Machine-learning estimates, not calculations

compound; symmetry; system; method; remark; result
MgO; Fm-3m; complex of a La_Mg substitution and tin substituting for magnesium; ML-estimated HSE06; shallow levels aren't counted; thermodynamic +1/0 level above the valence band 5.89 eV
alpha-Al2O3; R-3c; first-neighbour pair formed by substitutional Se on the O site and substitutional B on the Al site; ML-predicted HSE06; shallow levels aren't counted; position of the 0/-2 level above the VBM 7.23 eV
m-ZrO2; -; complex of Ba in place of one Zr atom and N substituting for O; ML-predicted HSE06; shallow levels aren't counted; ε(+5/+3) above the valence band maximum 0.63 eV
InGaZnO4; P2/m; Zr on the In sublattice and B on the In sublattice side by side, an ordered alloy; surrogate HSE06; shallow levels aren't counted; ε(+2/+1) referenced to the valence band edge 0.11 eV
4H-SiC; -; substitutional Pt on the Si sublattice beside Mg in place of one Si atom; ML-estimated HSE06; shallow levels aren't counted; -1/-2 charge-state transition energy above the VBM 1.44 eV
ferroelectric orthorhombic HfO2; -; nearest-neighbor pair of Mg substituting for Hf and Lu replacing a Hf atom; ML-estimated HSE06; shallow levels aren't counted; thermodynamic charge transition level (0/-1) from the valence band 1.01 eV
zinc-blende SiGe; -; Ag_Si-P_Si complex, an ordered alloy; surrogate HSE06; shallow levels aren't counted; 0/-1 ionization level above the VBM 0.56 eV
Si2N2O; Cmc21; complex of a Hf_Si substitution and a P_O substitution; ML-HSE06; shallow levels aren't counted; 0/-1 level, VBM-referenced 2.69 eV
diamond-cubic Ge; Fd-3m; Ba on Ge's site next to Si on Ge's site; ML-estimated HSE06; shallow levels aren't counted; position of the +1/0 level above the VBM 0.09 eV
bixbyite In2O3; -; one Co atom in an interstitial position and Br occupying one O site side by side; ML-predicted HSE06; shallow levels aren't counted; transition level above valence band (+3/+2) 1.54 eV
α-quartz GeO2; -; Sr on Ge's site next to interstitial C; ML-HSE06; shallow levels aren't counted; +2/+1 level, VBM-referenced 0.99 eV
wurtzite AlN; P63mc; Fe on Al's site next to interstitial vanadium (V, which isn't a vacancy); estimated HSE06 hybrid DFT; shallow levels aren't counted; (+3/+2) charge transition level above the VBM 0.65 eV
monoclinic Ga2O3; -; nearest-neighbor pair of molybdenum in place of one gallium atom and gallium replacing an oxygen atom; estimated HSE06; shallow levels aren't counted; +4/+3 charge-state transition energy above the VBM 1.72 eV
2H-MoS2; P63/mmc; Ba_Mo substitution next to a Cl interstitial; ML-predicted HSE06; shallow levels aren't counted; transition level for +1/0 relative to the VBM 0.18 eV
cubic BAs; F-43m; P_B-Sn_B pair; surrogate HSE06; shallow levels aren't counted; ε(+3/+2) referenced to the valence band edge 0.47 eV
wurtzite GaN; -; Ag atom occupying a Ga site next to a C atom occupying a N site; surrogate HSE06; shallow levels aren't counted; thermodynamic +1/-1 level above the valence band 1.27 eV